Estimates, from a fitted model

# ML-estimated stiffness coefficient C44 [GPa]; ML-estimated Debye temperature [K]
Mo3Sb5.69Te1.31 is 73 276
Na8SiO6 is 28.3 465
PtB2 (P6/mmm) is 79 390
Nb0.84Mo0.16 is 28.4 288
Hf0.8Ce0.2O2 is 82 434
Se3As is 9.5 156
NiKBr3 (P6_3/mmc, hexagonal) is 5.1 157
Mg0.96Mn0.04O is 152 895
CN3 is 5.9 287
Bi1.37Sb0.495Eu0.055Pt is 30.2 187
SnZr2Te6 is 15.1 172
CrCoBe is 127 638
Pr0.6La0.4 is 15.3 146
Cs2Ag0.8Rb0.2BiBr6 is 8.3 136
Ti0.92Ag0.08C0.91 is 166 848
Fe0.74Ni0.26 is 104 408
Sb4.7Mo3S2.3 is 63 298
Mg2K3F7 is 28.7 478
Ba3Cl6I6Tb2 is 11.1 160
CoSbPd is 48.8 275
TmBr2 is 8.0 158
ZnCsF3 is 22.3 272
Y0.9Ce0.1 (P6_3/mmc, hexagonal) is 23.7 215
Rh2HoB2C is 37.7 352